ML-r2SCAN meta-GGA predicts that Ti₄La₃N₇ (R3, no. 146) has a shear modulus of elasticity of 94 GPa. ML-HSE06 + spin-orbit coupling gives the interface of In₀.₅₆₂₅Al₀.₁₂₅Ga₀.₃₁₂₅P with InAlP (In fraction 0.25) on GaAs(001) (remark: this method failed a lab check) a conduction band offset of In₀.₂₅Al₀.₇₅P with respect to In₀.₅₆₂₅Al₀.₁₂₅Ga₀.₃₁₂₅P of -0.24 eV.